| Formula | Space group | System | Method | Energy to exchange two nearby atoms [eV] |
|---|---|---|---|---|
| trigonal ZnAlPO | P$\bar{3}$m1 | Al–Zn antisite pair, charge: 0 | ML-r2SCAN | 1.58 |
| orthorhombic Mg$_4$Zr$_3$Sc$_6$Ir$_3$ | Immm | Mg–Zr antisite pair, charge: 0 | ML-r2SCAN | 0.30 |
| Mn3ZnN | Pm-3m | Mn and Zn on each other's sites, charge: 0 | ML-r2SCAN | 1.66 |
| BaY2Ag2O7 | I4/mmm | Ba and Y on each other's sites, charge: 0 | ML-r2SCAN+U | 1.99 |
| NiPt3 | Pm-3m | Ni and Pt on each other's sites, charge: 0 | ML-r2SCAN | 0.34 |
| cubic MgRh$_6$Ir | Fm$\bar{3}$m | Mg–Rh antisite pair, charge: 0 | ML-r2SCAN | 0.73 |
| orthorhombic VMnSi | Ima2 | V–Si antisite pair, charge: 0 | ML-r2SCAN | 2.23 |
| hexagonal ScAgIn | P6$_3$/mmc | Ag–In antisite pair, charge: 0 | ML-r2SCAN | 0.38 |